A fitted model's guesses for possibly hypothetical materials (not simulated directly):

With ML-r²SCAN+rVV10, we obtain for Rb3Sc3ZrSe8 in R-3m a me*[001] of 1.88 m0.

With ML-r2SCAN meta-GGA, we obtain for Cr4Sb6Pb3O22 in Pc a me*[001] of 0.89 m0.